ML estimates for possibly hypothetical materials.

ML-DFT-r2SCAN run on NiCu3Ga16In2Hf3 in P-62m finished: plasma frequency = 4.13 eV
ML-r²SCAN+rVV10 with HSE06 band edges run on TaOI2 in C2/m, N_O defect (remark: further charges may be stable) finished: transition level above valence band (0/-1) = 0.59 eV
ML-DFT-r2SCAN run on TaSrO3 in Pm-3m finished: predicted band gap = 0.00 eV
ML-DD-RSH-CAM run on BiAgSCl2 in Cmcm, Ge_Bi defect (remark: further charges may be stable) finished: transition level above valence band (+1/0) = 0.54 eV
ML-DFT-HSE06 run on TcFr2F6 in P-3m1, (01-13) surface, from the bulk band edges finished: ionization potential = 7.29 eV
ML-r²SCAN+rVV10 run on tetragonal AlInP2(112) [zincblende (110)] deposited on cubic BaSnO3(110) (remark: this method failed a lab check) finished: work of separation = 1.79 J/m²
ML-r²SCAN+rVV10 with HSE06 band edges run on tetragonal PdSe(001) covered by hexagonal Zr(0001) (remark: this method failed a lab check) finished: electron barrier = 0.18 eV
ML-r²SCAN+rVV10 run on C21H15FO2Te in P21 finished: hole mass = 7.8 m_e
ML-DFT-r2SCAN run on NiCaGeN in P4/nmm finished: predicted band gap = 0.00 eV
ML-DFT-r2SCAN run on ScTaC2 in R-3m, (10-14) surface finished: work function = 4.25 eV
ML-r²SCAN+rVV10 with HSE06 band edges run on tetragonal ZnGa2S4(100)/CuGdS2(103) (I-42d) heterojunction (remark: 4f levels left out) finished: valence offset (film less substrate) = -1.20 eV
ML-DFT-HSE06 run on V2Fe in Cm finished: predicted band gap = 0.00 eV
ML-DFT-PBEsol run on MnSi in Fmm2 finished: resistivity at 300 K = 65 μΩ cm
ML-r²SCAN+rVV10 run on Hf0.53Zr0.22Al0.19La0.06O1.875 glass (remark: a learned potential made the glass) finished: Young's modulus = 141 GPa
ML-r²SCAN+rVV10 run on Al3Sc(111) coating on Mo-terminated Mo3Si(110) (remark: this method failed a lab check) finished: work of separation = 3.81 J/m²
ML-HSE06 on a learned potential's paths run on Mn3GeO8 in P2, O vacancy diffusion, ion charge: -2, path: the easiest finished: migration barrier = 1.44 eV